# Neural-network predictions (not simulated directly)

According to ML-DFT (r2SCAN), a-(In2O3)0.333(SiO2)0.667 (remark: a learned potential made the glass) has an estimated gap with tail states of 3.3 eV. At the ML-r²SCAN+rVV10 level, ZrWMoO8 (space group P3m1) (remark: without LO-TO splitting) shows a top optical phonon of 1038 cm-1. At the ML-DFT (r2SCAN) level, W3Hf on a-HfO2 (remark: a learned potential made the glass) shows a unrelaxed work of separation of 3.4 J/m². At the ML-DD-RSH-CAM level, a fluorine-for-oxygen substitution in Ag2La2O2TeSe (space group P4mm) (remark: further charges may be stable) shows a transition level above valence band (+1/0) of 2.3 eV. At the ML-DFT (r2SCAN) level, AlBa on amorphous Al2O3 (remark: a learned potential made the glass) shows a unrelaxed work of separation of 1.7 J/m². At the ML-r²SCAN+rVV10 with HSE06 band edges level, the rhombohedral NdAlO3 (01-12)/tetragonal CaO2 (001) interface (remark: 4f levels left out) shows a valence offset (film less substrate) of 0.3 eV. According to ML-DFT (r2SCAN), GaRh5Hf2 (space group Pbam) has a plasma frequency of 3.1 eV. At the ML-r²SCAN+rVV10 level, CsSb2Se4 (space group P-1) shows a mean electron mass of 0.5 m_e.